{"formula": "ScV3O9", "sg": "C2/c", "xc": "ML-r2SCAN", "optical dielectric constant": 3.76}
{"formula": "MoAl12", "sg": "Im-3", "case": "Al and Mo on each other's sites, charge: 0", "xc": "ML-r2SCAN", "formation energy of a pair of neighbouring anti-site defects [eV]": 1.95}
{"formula": "AsGeSb", "sg": "C2", "xc": "ML-HSE06", "predicted energy gap [eV]": 0.83}
{"formula": "TbMo2Au2As4", "sg": "C2/m", "case": "(001) surface", "xc": "ML-r2SCAN", "E_vac − EF [eV]": 4.94}
{"formula": "amorphous SiO₂/HfO₂ with a mixed-oxide dipole layer (50% Tb, 50% Nd)", "xc": "ML-r2SCAN", "remark": "a learned potential made the glass; this method failed a lab check; the HfO2 is largely crystalline", "Vth change [V]": -0.508}
{"formula": "barium disilicate (100)/bismuth selenide (0001) junction", "xc": "ML-r2SCAN+rVV10 with HSE06 band edges", "valence-band offset (film minus the substrate) [eV]": -0.53}
{"formula": "cubic niobium", "sg": "Im3̄m", "case": "Si as a dilute alloying solute", "xc": "ML-r2SCAN", "solution energy E_sol (elemental solute reference) [eV]": -1.10}
{"formula": "rhombohedral Na₄Sn₂Ti₃O₁₂ (sodium tin titanium oxide)", "sg": "R3̄c", "xc": "ML-r2SCAN", "hole effective mass [m_0]": 2.12}
{"formula": "tetragonal FeTiVO₆ (iron titanium vanadium oxide)", "sg": "P4₂nm", "xc": "ML-r2SCAN+U", "electron effective mass m* [m_0]": 3.0}
{"formula": "orthorhombic Na₂SiSe₃", "sg": "Cmc2₁", "case": "(041) face", "xc": "ML-r2SCAN", "valence band maximum below the vacuum level [eV]": 4.99}
{"formula": "orthorhombic BaPdSe₂ (barium palladium selenide)", "sg": "Cmcm", "case": "(110) face, from the bulk band edges", "xc": "ML-HSE06", "valence band maximum below the vacuum level [eV]": 4.05}
{"formula": "cubic hafnium pyrovanadate", "sg": "Pa3̄", "case": "Co_Hf", "xc": "ML-r2SCAN with HSE06 band edges", "remark": "further charges may be stable", "(0/-) charge transition level above the VBM [eV]": 1.60}
{"formula": "crystalline TiRu on amorphous ZrO2 with 7 O/nm² between them", "xc": "ML-r2SCAN", "remark": "a learned potential made the glass; this method failed a lab check", "effective metal work function [eV]": 3.92}
{"formula": "rhombohedral Sr₃YAs₃ (strontium yttrium arsenide)", "sg": "R3c", "xc": "ML-r2SCAN+rVV10", "predicted energy gap [eV]": 1.22}
{"formula": "triclinic ZrMoF₆ (zirconium molybdenum fluoride)", "sg": "P1̄", "case": "(010) face, from the bulk band edges", "xc": "ML-HSE06", "valence band maximum below the vacuum level [eV]": 5.51}
{"formula": "glassy Fe-Co-P-B (17 at.% Co, 14 at.% P and 5 at.% B, balance Fe)", "xc": "ML-r2SCAN", "remark": "a learned potential made the glass; the modulus is about 15% above a fully relaxed glass's", "E [GPa]": 151}